YTaO4 (space group C2/c), N on O's site | ML-r2SCAN with HSE06 band edges (remark: further charges may be stable) | acceptor level (0/-) above Ev: 1.91 eV
SrCaZn4As4 (space group Fmm2), Au on the Zn site | ML-r2SCAN+rVV10 with HSE06 band edges (remark: further charges may be stable) | acceptor level (0/-) above Ev: 0.01 eV
Rb2K2OAt2 (space group I4/mmm), Fe on the K site | ML-hybrid DFT (HSE06) (remark: further charges may be stable) | acceptor level (0/-) above Ev: 2.96 eV
CsCdAsO4 (space group P21/m), native O interstitial | ML-hybrid DFT (HSE06) (remark: further charges may be stable) | acceptor level (0/-) above Ev: 2.75 eV
Pb4ZrHf3O12 (space group I4mm), Al on the Zr site | ML-r2SCAN with HSE06 band edges (remark: further charges may be stable) | acceptor level (0/-) above Ev: 0.32 eV
Fe4Te3Se (space group P1), C on the Se site | ML-r2SCAN+rVV10 with HSE06 band edges (remark: further charges may be stable) | acceptor level (0/-) above Ev: 0.48 eV
MgNiSn2P4 (space group I-4), Fe on the Ni site | ML-r2SCAN with HSE06 band edges (remark: further charges may be stable) | acceptor level (0/-) above Ev: 1.10 eV
zinc-blende SnSi, N on the Sn site | ML-r2SCAN with HSE06 band edges (remark: further charges may be stable) | acceptor level (0/-) above Ev: 0.40 eV